# Neural-network predictions for possibly hypothetical materials (not simulated directly)

When AlF3 [Cmcm] is calculated with ML-r²SCAN, the mean electron mass is 0.61 electron masses. We ran ML-r²SCAN on Pb2Al2Si2O9 [#33] and found that its mean electron mass is 0.81 electron masses. When Be(OH)F [R3m] is calculated with ML-r2SCAN+U+rVV10, the mean electron mass is 0.57 electron masses. We ran ML-r2SCAN+U on Mo31SbO48 [#146] and found that its mean electron mass is 7.7 electron masses. When Bi3Sb2As3Ir4O18 [#2] is calculated with ML-r²SCAN, the mean electron mass is 1.07 electron masses. When BiCsF8 [C2/m] is calculated with ML-r2SCAN+rVV10, the mean electron mass is 4.5 electron masses. When RbLaSeS [#160] is calculated with ML-r2SCAN+rVV10, the mean electron mass is 0.67 electron masses. We ran ML-r2SCAN+U on Sc3Zn4Fe3O13 [#25] and found that its mean electron mass is 7.6 electron masses. When KBiIn4S8 [#160] is calculated with ML-r2SCAN+rVV10, the mean electron mass is 0.230 electron masses. We ran ML-r2SCAN+U on Ba5NiBi5Se15O3 [#5] and found that its mean electron mass is 4.9 electron masses. We ran ML-r2SCAN+rVV10 on C14H12P6S2 [#2] and found that its mean electron mass is 2.8 electron masses. When Sc6C2I11 [#2] is calculated with ML-r2SCAN+rVV10, the mean electron mass is 2.8 electron masses. When ZnRh2SnO6 [#8] is calculated with ML-r2SCAN+rVV10, the mean electron mass is 0.73 electron masses. When Zn4SnO5 [#4] is calculated with ML-r²SCAN, the mean electron mass is 0.72 electron masses. When Rb2ThBr5Cl [I4mm] is calculated with ML-r2SCAN+rVV10, the mean electron mass is 7.9 electron masses. We ran ML-r2SCAN+rVV10 on ordered Cd0.2Zn0.8Te0.8Se0.2 [#2] and found that its mean electron mass is 0.128 electron masses. When ordered Zn0.5Mg0.5Se [#122] is calculated with ML-r²SCAN, the mean electron mass is 0.180 electron masses. We ran ML-r2SCAN+U on Rb4UMnNi2F14 [#36] and found that its mean electron mass is 24.6 electron masses. When Cu3ScTe3 [#44] is calculated with ML-r2SCAN+rVV10, the mean electron mass is 0.83 electron masses. When KLaPo2 [#12] is calculated with ML-r2SCAN+rVV10, the mean electron mass is 0.62 electron masses. We ran ML-r²SCAN on ZnGa2TiO6 [Pna21] and found that its mean electron mass is 2.14 electron masses. When CaNpCrTeO8 [#160] is calculated with ML-r²SCAN, the mean electron mass is 5.5 electron masses. We ran ML-r2SCAN+rVV10 on C8H6InBrO8 [#2] and found that its mean electron mass is 6.1 electron masses. We ran ML-r2SCAN+rVV10 on CsCdAsS3 [#14] and found that its mean electron mass is 1.71 electron masses.